According to ML-r2SCAN+rVV10 with HSE06 band edges, orthorhombic SrZrO₃(010) covered by SiC₂N₄(110), fit 2 has a valence band lineup (SiC₂N₄ measured from SrZrO₃) of -0.31 eV.